Crystal & Symmetry & Method & Remark & Result \\
\hline
AgBrClCs & Pm, No. 6 & ML-r²SCAN+rVV10 & - & electron band mass 0.40 mₑ \\
AgTaO3/K0.5Na0.5NbO3 heterostructure on a (001) SrTiO3 substrate & - & an ML model of a dielectric-dependent hybrid with spin–orbit coupling & this method failed a lab check & conduction band lineup (K0.5Na0.5NbO3 measured from AgTaO3) -0.73 eV \\
AlSb/InP heterostructure on a (001) GaSb substrate & - & ML-HSE06 with spin–orbit coupling & this method failed a lab check & valence band lineup (AlSb measured from InP) 0.44 eV \\
Y2FeMnO6 & P21/c & ML-r²SCAN+U, with HSE06's ε∞ & - & low-frequency dielectric constant 21.0 \\